Values estimated by a neural network for real and hypothetical materials (not first-principles results)

ML-r²SCAN run on non-crystalline Ti14.2Ta8.4Ga8.1Al3O66.2 (remark: a learned potential made the glass) finished: predicted bandgap energy with band tails included = 3.1 eV
ML-r2SCAN+D3 run on amorphous Sb30Ge10Se43S17 (remark: a learned potential made the glass) finished: predicted E_g excluding tail states = 1.7 eV
ML-r²SCAN run on amorphous Al59Sb37Ti4 oxide (remark: a learned potential made the glass) finished: predicted bandgap energy with band tails included = 3.0 eV
ML-HSE06 run on non-crystalline antimony-sulfur (39 at.% Sb and 61 at.% S) (remark: a learned potential made the glass) finished: predicted E_g excluding tail states = 2.3 eV